Estimates for ideal, clean interfaces

| Crystal | Theory | Remark | Work of separation [J m-2] |
|---|---|---|---|
| P42/mnm TiO2(100) on Pnma NdBO3(011) | ML-estimated r2SCAN+rVV10 | - | 1.01 |
| CrB4(101) (Pnnm) on top of CaTiO3(010) (Pnma) | ML-estimated r2SCAN+rVV10 | this method failed a lab check: work of separation | 1.69 |